Surrogate-model predictions

compound	space group	case	functional	result
wurtzite gallium mononitride	P63mc, #186	nearest-neighbor As(N)–F(N) pair	ML-estimated HSE06 hybrid DFT	pairing energy for (As(N)–F(N)) (q = +2) formed from As(N) (q = 0) + F(N) (q = +2) (positive means attraction) 0.21 eV
CuAu-I ordered In0.5Ga0.5As	-	nearest-neighbor N(As)–Te(As) pair, an ordered alloy	ML-estimated HSE06 hybrid DFT	pairing energy for (N(As)–Te(As)) (q = +1) formed from N(As) (q = 0) + Te(As) (q = +1) (positive means attraction) 0.1 eV
ZrSiO4 (zirconium(IV) silicate)	I41/amd, #141	nearest-neighbor Be(Zr)–Cr(i) pair	ML-predicted HSE06 hybrid DFT	pairing energy for Fermi level in the middle of the gap (positive means attraction) 3.31 eV
tetragonal strontium titanium trioxide	-	nearest-neighbor Al(Ti)–C(i) pair	ML-estimated HSE06 hybrid DFT	pairing energy for (Al(Ti)–C(i)) (q = -2) formed from Al(Ti) (q = -1) + C(i) (q = -1) (positive means attraction) 0.16 eV
2H-tungsten(IV) sulfide	-	nearest-neighbor Nb(W)–Zn(W) pair	ML-HSE06 hybrid DFT	pairing energy for neutral pair from neutral constituents (positive means attraction) 0.27 eV
low quartz (silicon(IV) oxide)	-	nearest-neighbor Cu(i)–H(i) pair	ML-predicted HSE06 hybrid DFT	pairing energy for (Cu(i)–H(i)) (q = +2) formed from Cu(i) (q = +1) + H(i) (q = +1) (positive means attraction) -1.08 eV
wurtzite beryllium monoxide	P63mc, #186	nearest-neighbor B(Be)–B(Be) pair	estimated HSE06 hybrid DFT	pairing energy for (B(Be)–B(Be)) (q = -5) formed from B(Be) (q = -4) + B(Be) (q = -1) (positive means attraction) -0.04 eV
o-hafnium(IV) oxide	Pca21, #29	nearest-neighbor Mg(Hf)–P(Hf) pair	ML-HSE06 hybrid DFT	pairing energy for (Mg(Hf)–P(Hf)) (q = +1) formed from Mg(Hf) (q = 0) + P(Hf) (q = +1) (positive means attraction) 1.18 eV
Cu2O (red copper oxide)	Pn-3m, #224	nearest-neighbor V(O)–Co(i) pair	surrogate HSE06 hybrid DFT	pairing energy for Fermi level at the valence band maximum (positive means attraction) 0.56 eV
2H-MoS2	P63/mmc	Cl on S's site next to Sb on Mo's site	ML-predicted HSE06 hybrid DFT	pairing energy for (Cl(S)–Sb(Mo)) (q = 0) formed from Cl(S) (q = +1) + Sb(Mo) (q = -1) (positive means attraction) 0.69 eV
cubic BAs	F-43m	P on As's site next to interstitial Mn	ML-estimated HSE06 hybrid DFT	pairing energy for (P(As)–Mn(i)) (q = +1) formed from P(As) (q = 0) + Mn(i) (q = +1) (positive means attraction) 0.25 eV
zinc blende aluminium arsenide	-	nearest-neighbor V(Al)–H(i) pair	surrogate HSE06 hybrid DFT	pairing energy for neutral pair from neutral constituents (positive means attraction) 2.65 eV